Machine-learning estimates, not calculations

crystal & symmetry & system & functional & result \\
\hline
HfO2 & Pca21 & Si on Hf's site next to Te on O's site & surrogate HSE & E$_{bind}$ ($\mathrm{Si_{Hf}}$ (q = 0) + $\mathrm{Te_{O}}$ (q = +4) -> ($\mathrm{Si_{Hf}}$-$\mathrm{Te_{O}}$) (q = +4), positive = bound) 2.93 eV \\
α-alumina & R-3c & Cl–Sn complex ($\mathrm{Cl_{O}}$–$\mathrm{Sn_{Al}}$) & ML-estimated HSE & E$_{bind}$ ($\mathrm{Cl_{O}}$ (q = +1) + $\mathrm{Sn_{Al}}$ (q = -1) -> ($\mathrm{Cl_{O}}$-$\mathrm{Sn_{Al}}$) (q = 0), positive = bound) 0.99 eV \\
4H-silicon carbide & - & pair made of Mn in an interstitial position and vanadium in an interstitial position & ML-predicted HSE & E$_{bind}$ ($\mathrm{Mn_{i}}$ (q = +1) + $\mathrm{vanadium_{i}}$ (q = +1) -> ($\mathrm{Mn_{i}}$-$\mathrm{vanadium_{i}}$) (q = +2), positive = bound) 1.05 eV \\
gallium nitride (GaN) & - & Li–Mo complex ($\mathrm{Li_{Ga}}$–$\mathrm{Mo_{Ga}}$) & ML-predicted HSE & E$_{bind}$ ($\mathrm{Li_{Ga}}$ (q = -1) + $\mathrm{Mo_{Ga}}$ (q = +3) -> ($\mathrm{Li_{Ga}}$-$\mathrm{Mo_{Ga}}$) (q = +2), positive = bound) 1.77 eV \\